Estimates, from a fitted model

Columns: ML-estimated zero-frequency dielectric constant; ML-estimated fusion temperature [K]
Sr₂CuGe₂O₇ = 9, 1700
TbSbTiO₆ = 19, 2000
Fe₀.₈₄₆₄Al₀.₀₇₃₆O = 19, 1600
ErIrS₄ = 14, 1700
Ba₁.₆Ca₀.₄Sr₃Ta₄O₁₅ = 35, 2000
Sm₂Mo₃H₂Se₂O₁₇ = 11, 1100
IrP₃GeO₁₁ = 5.7, 1200
NaHMoO₄ (Fd3̄m) = 5.9, 860
Ca2MgTeO6 = 13, 2200
BaHf(GeO3)3 = 9, 1800
CsSc(SO₄)₂ = 7.7, 1200
AlFe₃O₆ (C2) = 18, 1800
TbGaO3 = 16, 2100
Ba₅Mg₂Si₂B₄O₁₇ = 10, 1600
PbZr₀.₇₉Ti₀.₂₁O₃ (P4mm) = 130, 1500
PbSn₀.₆₈Ti₀.₃₂O₃ = 400, 1500
SrMn₄Cu₃O₁₂ = 23, 1600
Ba0.19Sr0.81TiO3 = 507, 2100
Ca₃WS₆ = 12, 1500
BaLa₂PdO₆ = 20, 2100
Sr₅Sb₂P₂O₁₅ = 13, 1900
C₁₂Cl₁₀O = 3.7, 520
Ca₃.₄Ba₀.₆NdB₃O₁₀ (Cm) = 11, 1800
Eu₂NbInO₇ = 26, 2000